ML estimates.

ML-r2SCAN predicts that Al10Rh2Y (Cmcm) has a bulk over shear modulus of 1.60.